amorphous Si29.8B2.4Al1Mg1O65.8 | ML-r²SCAN+rVV10 (remark: a learned potential made the glass) | bond length (mean): 1.620 Å
amorphous (Si0.51Sn0.38Zr0.11)O2 | ML-r²SCAN+rVV10 (remark: a learned potential made the glass) | bond length (mean): 1.871 Å
amorphous Si21.1Ca9.6Nb5O64.3 | ML-r²SCAN+rVV10 (remark: a learned potential made the glass) | bond length (mean): 1.948 Å
amorphous PbSeS (atomic ratio Pb:Se:S = 35:14:51) | ML-r²SCAN+rVV10 (remark: a learned potential made the glass) | bond length (mean): 2.596 Å
amorphous AlTaSe (atomic ratio Al:Ta:Se = 40:26:34) | ML-r²SCAN+rVV10 (remark: a learned potential made the glass) | bond length (mean): 2.620 Å
amorphous SiB1.962N0.885 (density 3.070 g/cm³) | ML-r²SCAN+rVV10 (remark: a learned potential made the glass) | bond length (mean): 1.804 Å
amorphous Ta57Ti43 oxide | ML-r²SCAN+rVV10 (remark: a learned potential made the glass) | bond length (mean): 1.947 Å
amorphous GeSbTeSe (atomic ratio Ge:Sb:Te:Se = 13:23:26:38) | ML-r²SCAN+rVV10 (remark: a learned potential made the glass) | bond length (mean): 2.632 Å
amorphous Nb16B11.8P4.2O68.1 | ML-r²SCAN+rVV10 (remark: a learned potential made the glass) | bond length (mean): 1.760 Å
amorphous Fe47Co18Al23Zr12 | ML-DFT (r2SCAN) (remark: a learned potential made the glass) | bond length (mean): 2.681 Å
amorphous Mo55Hf45 oxide | ML-r²SCAN+rVV10 (remark: a learned potential made the glass) | bond length (mean): 1.989 Å
amorphous Hf25.8Y8La6O35.5N24.7 | ML-r²SCAN+rVV10 (remark: a learned potential made the glass) | bond length (mean): 2.230 Å